Estimated by a model fitted to DFT

Q: What does ML-estimated HSE06 give for the (Cd_Al–N_O) defect complex in theta-Al2O3 (C2/m)?
A: The Eb (isolated defects minus complex) for EF at the CBM is -0.8 eV.

Task: estimate the estimated HSE06 result for Se on O's site next to interstitial C in monoclinic HfO2 (P21/c).
Answer: Eb (isolated defects minus complex) for Se_O⁻ + C_i³⁻ ⇌ (Se_O–C_i)⁴⁻ 0.66 eV

Q: What does ML-predicted HSE06 give for the (Mo_La–Se_O) defect complex in hexagonal La2O3?
A: The Eb (isolated defects minus complex) for neutral pair from neutral constituents is 1.11 eV.

Task: estimate the estimated HSE06 result for the (K_i–Mn_i) defect complex in cubic In2O3.
Answer: Eb (isolated defects minus complex) for EF at midgap -0.55 eV

Q: What does estimated HSE06 give for the (In_Zr–O_i) defect complex in ordered Hf0.5Zr0.5O2 (Pc) (chemically ordered alloy)?
A: The Eb (isolated defects minus complex) for EF at midgap is -0.03 eV.

Q: What does ML-estimated HSE06 give for the (C_Si–K_i) defect complex in Si?
A: The Eb (isolated defects minus complex) for C_Si⁰ + K_i⁺ ⇌ (C_Si–K_i)⁺ is -0.21 eV.

Q: What does surrogate HSE06 give for the (P_Si–Sb_Si) defect complex in α-quartz SiO2 (P3221)?
A: The Eb (isolated defects minus complex) for P_Si⁺ + Sb_Si⁻ ⇌ (P_Si–Sb_Si)⁰ is 1.95 eV.

Q: What does estimated HSE06 give for the (Sr_Al–Sr_Al) defect complex in AlN?
A: The Eb (isolated defects minus complex) for Sr_Al⁺ + Sr_Al⁺ ⇌ (Sr_Al–Sr_Al)²⁺ is 0.43 eV.

Task: estimate the surrogate HSE06 result for Sr on Si's site next to interstitial H in beta-Si3N4 (P63/m).
Answer: Eb (isolated defects minus complex) for Sr_Si²⁻ + H_i⁻ ⇌ (Sr_Si–H_i)³⁻ -0.66 eV

Q: What does estimated HSE06 give for Cl on C's site next to interstitial Be in 4H-SiC (P63mc)?
A: The Eb (isolated defects minus complex) for EF at midgap is -0.17 eV.

Q: What does surrogate HSE06 give for Be on C's site next to interstitial Be in C (Fd-3m)?
A: The Eb (isolated defects minus complex) for Be_C⁰ + Be_i⁺ ⇌ (Be_C–Be_i)⁺ is 3.06 eV.

Q: What does ML-estimated HSE06 give for O on Si's site next to Zn on Si's site in zinc-blende SiGe (F-43m) (an ordered alloy)?
A: The Eb (isolated defects minus complex) for neutral pair from neutral constituents is 1.59 eV.

Q: What does surrogate HSE06 give for the (Sn_In–Ta_Zn) defect complex in InGaZnO4 (P2/m) (chemically ordered alloy)?
A: The Eb (isolated defects minus complex) for Sn_In⁺ + Ta_Zn³⁺ ⇌ (Sn_In–Ta_Zn)⁴⁺ is -0.79 eV.

Task: estimate the estimated HSE06 result for the (Be_La–Sr_Al) defect complex in rhombohedral perovskite LaAlO3.
Answer: Eb (isolated defects minus complex) for Be_La⁰ + Sr_Al⁺ ⇌ (Be_La–Sr_Al)⁺ 1.94 eV

Q: What does ML-HSE06 give for the (Hf_In–O_P) defect complex in InP?
A: The Eb (isolated defects minus complex) for Hf_In⁺ + O_P⁰ + e⁻ ⇌ (Hf_In–O_P)⁰ is 0.63 eV.

Task: estimate the ML-HSE06 result for the (B_Ga–Si_N) defect complex in GaN.
Answer: Eb (isolated defects minus complex) for B_Ga⁺ + Si_N³⁺ ⇌ (B_Ga–Si_N)⁴⁺ 2.69 eV